ML estimates:

formula  symmetry  theory  shear modulus G [GPa]
rhombohedral MoHf3Te8  R-3m, No. 166  ML-r²SCAN+rVV10  15.3
monoclinic CsBaTaS4  P2_1/m, No. 11  ML-r²SCAN+rVV10  8.8
Dy14Al7Ni4Pd15  P6/mmm  ML-r2SCAN  41.5
tetragonal TlMn4Te5  I4/m, No. 87  ML-r²SCAN+rVV10  23.7
triclinic HfMgZn2Rh2O8  P1, No. 1  ML-r2SCAN  63
orthorhombic CsPd2P2  Cmcm, No. 63  ML-r2SCAN  17.9
orthorhombic La2Rh3Fe5  Ibam, No. 72  ML-r2SCAN  31.9
monoclinic WAlV6O16  C2/m, No. 12  ML-r2SCAN  96
holmium gallium garnet (Ho3Ga5O12)  -  ML-r2SCAN  91
cubic GaO(OH)  P2_13, No. 198  ML-r2SCAN  86
monoclinic CdCrO4  C2/m, No. 12  ML-r2SCAN  19.7
monoclinic NaMgAlSe3  Cc, No. 9  ML-r2SCAN  13.6
monoclinic Dy2Si2AgPt  Cm, No. 8  ML-r2SCAN  60
monoclinic Rb2Zn2Ru3W2O15  P2_1, No. 4  ML-r2SCAN  37.1
hexagonal TiAs15Te16  P6_3/mcm, No. 193  ML-r²SCAN+rVV10  14.4
tetragonal Li17InSn4  I4/mmm, No. 139  ML-r2SCAN  24.5
Ba2Pt2Zn  Immm  ML-r2SCAN  21.4
monoclinic BeAl2SiO6  P2_1/c, No. 14  ML-r²SCAN+U  159
Ca2Ru2WO10  P63mc  ML-r2SCAN  46.0
triclinic Ni8H10P14O4  P-1, No. 2  ML-r²SCAN+rVV10  14.6
Mg2Cu5BPd11  Immm  ML-r2SCAN  52
monoclinic Ca3Mg7Ag4  C2/m, No. 12  ML-r2SCAN  16.1
cubic HfAgAuZn  F-43m, No. 216  ML-r2SCAN  24.6
rhombohedral Pt3IrS8  R-3m, No. 166  ML-r²SCAN+rVV10  23.1